{"compound": "GeSi8C9", "space_group": "P63cm, #185", "system": "(11-20) slab", "method": "ML-DFT (r2SCAN)", "ionization energy [eV]": 5.56}
{"compound": "Al2SbAs", "space_group": "I-42d, #122", "system": "(101) slab", "method": "ML-r2SCAN+rVV10", "ionization energy [eV]": 5.09}
{"compound": "Ni2HgSiS4", "space_group": "Pmn21, #31", "system": "(010) slab", "method": "ML-DFT (r2SCAN)", "ionization energy [eV]": 5.16}
{"compound": "LaGaSe3", "space_group": "P61, #169", "system": "(11-20) slab", "method": "ML-DFT (r2SCAN)", "ionization energy [eV]": 5.69}
{"compound": "GaSiSb", "space_group": "Cmc21", "system": "(100) surface", "method": "ML-r2SCAN+rVV10", "ionization energy [eV]": 4.67}
{"compound": "Li2Cd3Te4", "space_group": "C2, #5", "system": "(22-1) slab", "method": "ML-r2SCAN+rVV10", "ionization energy [eV]": 5.60}
{"compound": "SrCa2GeI2", "space_group": "F222, #22", "system": "(001) slab", "method": "ML-r2SCAN+rVV10", "ionization energy [eV]": 3.35}
{"compound": "Mg6Ga3Ag3Te4Se8", "space_group": "Pmn21, #31", "system": "(110) slab", "method": "ML-DFT (r2SCAN)", "ionization energy [eV]": 5.73}
{"compound": "Sb4VO8", "space_group": "P-1, #2", "system": "(10-1) slab", "method": "ML-DFT (r2SCAN)", "ionization energy [eV]": 4.38}
{"compound": "K2BiIO6", "space_group": "Fm-3m, #225", "system": "(111) slab", "method": "ML-DFT (r2SCAN)", "ionization energy [eV]": 4.23}
{"compound": "Al2GeO5", "space_group": "Pnma, #62", "system": "(100) slab", "method": "ML-DFT (r2SCAN)", "ionization energy [eV]": 8.32}
{"compound": "LuF3", "space_group": "Pm-3m, #221", "system": "(100) slab", "method": "ML-DFT (r2SCAN)", "ionization energy [eV]": 9.49}
{"compound": "TiTaSbO6", "space_group": "Cc", "system": "(021) surface", "method": "ML-r2SCAN+D4", "ionization energy [eV]": 6.83}
{"compound": "TlGa2Se3", "space_group": "P-3m1, #164", "system": "(0001) slab", "method": "ML-DFT (r2SCAN)", "ionization energy [eV]": 4.79}
{"compound": "CsK5I6", "space_group": "C2/m, #12", "system": "(20-1) slab", "method": "ML-DFT (r2SCAN)", "ionization energy [eV]": 5.73}
{"compound": "Tl3YU2Te6", "space_group": "C2/m", "system": "(110) surface", "method": "ML-r2SCAN+rVV10", "ionization energy [eV]": 4.08}
{"compound": "In8Bi3As3S12", "space_group": "P-1, #2", "system": "(1-11) slab", "method": "ML-r2SCAN+rVV10", "ionization energy [eV]": 5.65}
{"compound": "Sr4ScGaAl2O10", "space_group": "P21/c, #14", "system": "(100) slab", "method": "ML-DFT (r2SCAN)", "ionization energy [eV]": 5.67}
{"compound": "Rb2NaAs3O9", "space_group": "P21, #4", "system": "(100) slab", "method": "ML-DFT (r2SCAN)", "ionization energy [eV]": 6.29}
{"compound": "RbRuSe2", "space_group": "C2/c", "system": "(010) surface", "method": "ML-DFT (r2SCAN)", "ionization energy [eV]": 3.55}
{"compound": "PbS2", "space_group": "Pa-3", "system": "(201) surface", "method": "ML-r2SCAN+rVV10", "ionization energy [eV]": 4.52}
{"compound": "Be2OSe", "space_group": "Pmmn", "system": "(001) surface", "method": "ML-DFT (r2SCAN)", "ionization energy [eV]": 6.07}
{"compound": "Na3CuN3O8F5", "space_group": "P-1", "system": "(010) surface", "method": "ML-r2SCAN+rVV10", "ionization energy [eV]": 7.13}
{"compound": "AgZnAlTe3", "space_group": "C2221, #20", "system": "(101) slab", "method": "ML-r2SCAN+rVV10", "ionization energy [eV]": 5.45}